Cs3MnBiSbSe6 (space group R3m) | ML-r2SCAN+rVV10 | predicted electronic band gap 0.3 eV